Machine-learning estimates, not calculations

Formula, Symmetry, Case, Theory, Remark, Result
4H-carborundum, -, complex formed by a Si-on-C antisite and a Mo dopant on a Si site, ML-HSE06, shallow levels aren't counted, transition level ε(+2/+3) measured from the VBM 0.15 eV
alpha-aluminium oxide, "R3̄c, #167", complex formed by a Se dopant on an O site and a Li dopant on an Al site, ML-HSE06, -, "E_bind ((Li_Al–Se_O)⁰ formed from Li_Al⁻¹ + Se_O⁺¹, isolated defects minus complex) 2.81 eV"
m-hafnium dioxide, -, complex formed by a Sr dopant on a Hf site and a Ba dopant on a Hf site, ML-predicted HSE06, -, "E_bind ((Ba_Hf–Sr_Hf)⁻⁴ formed from Ba_Hf⁻² + Sr_Hf⁻², isolated defects minus complex) -0.38 eV"